Machine-learning estimates, not calculations

Hf5Te4(110) on BaO(100) | ML-r²SCAN+rVV10 (remark: this method failed a lab check: work of separation) | work of separation per unit area 1.03 J m-2
Pm-3n Nb3Au(111) on Fm-3m Cu(100) | ML-r²SCAN+rVV10 | work of separation per unit area 3.41 J m-2
Cu3Al(100) on YGe(111) | ML-r²SCAN+rVV10 | work of separation per unit area 2.2 J m-2
TiRu(100) on Sc3InN(100) | ML-r²SCAN+rVV10 | work of separation per unit area 5.11 J m-2
orthorhombic BaTiO3(100) on Li2CeP2(10-11) | ML-r²SCAN+rVV10 | work of separation per unit area 1.24 J m-2
TiIr3(111) on TaSb2(10-1) | ML-r²SCAN+rVV10 | work of separation per unit area 2.53 J m-2
NiSi(001) on Ta5N6(10-10) | ML-r²SCAN+rVV10 | work of separation per unit area 3.29 J m-2
P6/mmm TiB2(0001) on I4/mcm CoSn2(101) | ML-r²SCAN+rVV10 | work of separation per unit area 3.64 J m-2
film of Al(001) on tugarinovite-structured MoO2(010) | ML-r²SCAN+rVV10 (remark: this method has passed no lab check, and failed one on pairs that react) | interface separation energy 2.64 J m-2
TbAs(100) on Ir2Si(001) | ML-r²SCAN+rVV10 | work of separation per unit area 2.41 J m-2
Mo(111) on AlP(110) | ML-r²SCAN+rVV10 (remark: this method failed a lab check: work of separation) | work of separation per unit area 2.56 J m-2
Ti2O(0001) on Ba3V2O8(0001) | ML-r²SCAN+rVV10 (remark: this method failed a lab check: work of separation) | work of separation per unit area 0.49 J m-2
Nb2AlC(0001) on CdAs2(100) | ML-r²SCAN+rVV10 (remark: this method failed a lab check: work of separation) | work of separation per unit area 3.17 J m-2
Pm-3m Pd3Sn(100) on I4/m Ga2Te5(101) | ML-r²SCAN+rVV10 (remark: this method failed a lab check: work of separation) | work of separation per unit area 2.12 J m-2
NiAl(110) on TiSi2(001) (C49 structure) | ML-r²SCAN+rVV10 (remark: this method has passed no lab check, and failed one on pairs that react) | interface separation energy 2.85 J m-2
Pm-3m Ti3AlN(111) on Fm-3m Au(111) | ML-r²SCAN+rVV10 | work of separation per unit area 3.91 J m-2